compound & symmetry & system & functional & ionisation energy [eV] \\
\hline
Zn$_2$OSe & I$\bar{4}$2d & (101)-oriented surface, from the bulk band edges & ML-DFT (r2SCAN) & 6.03 \\
SrPdV2O8 & P-3m1 & (0001) surface, from the bulk band edges & ML-DFT (r2SCAN) & 5.55 \\
ZnSn(SO$_4$)$_3$ & P1 & (011)-oriented surface, from the bulk band edges & ML-hybrid DFT (HSE06) & 10.62 \\
yttrium copper oxide (Y$_2$CuO$_4$) & I4cm & (111)-oriented surface, from the bulk band edges & ML-DFT (r2SCAN) & 5.24 \\
cesium bismuth copper sulfide (Cs$_3$Bi$_2$Cu$_3$S$_6$) & P2/c & (100)-oriented surface, from the bulk band edges & ML-DFT (r2SCAN) & 3.04 \\
calcium strontium antimonide (CaSr$_2$Sb$_2$) & Ima2 & (100)-oriented surface, from the bulk band edges & ML-r²SCAN+rVV10 & 3.71 \\
silver aluminum fluoride (Ag$_5$AlF$_8$) & I$\bar{4}$ & (110)-oriented surface, from the bulk band edges & ML-hybrid DFT (HSE06) & 7.46 \\
CdSeO$_4$ & Cmcm & (110)-oriented surface, from the bulk band edges & ML-hybrid DFT (HSE06) & 9.82 \\
C$_8$H$_7$LuO$_9$ & P$\bar{1}$ & (1$\bar{1}$1)-oriented surface, from the bulk band edges & ML-hybrid DFT (HSE06) & 7.51 \\
MnSiSnS$_6$ & C2/m & (20$\bar{1}$)-oriented surface, from the bulk band edges & ML-hybrid DFT (HSE06) & 6.62 \\
Sr4SbAsO & I4mm & (110) surface, from the bulk band edges & ML-DFT (r2SCAN) & 2.38 \\
magnesium indium chromium oxide (MgInCrO$_4$) & Imma & (013)-oriented surface, from the bulk band edges & ML-hybrid DFT (HSE06) & 6.41 \\
Sr$_3$MgGeN$_4$ & Pnna & (001)-oriented surface, from the bulk band edges & ML-hybrid DFT (HSE06) & 2.89 \\
NaYS2 & R-3m & (0001) surface, from the bulk band edges & ML-hybrid DFT (HSE06) & 3.91 \\
strontium manganese oxide (SrMnO$_3$) & Pnma & (010)-oriented surface, from the bulk band edges & ML-hybrid DFT (HSE06) & 6.61 \\
potassium oxide (K$_2$O) & Fm$\bar{3}$m & (111)-oriented surface, from the bulk band edges & ML-r²SCAN+rVV10 & 2.01 \\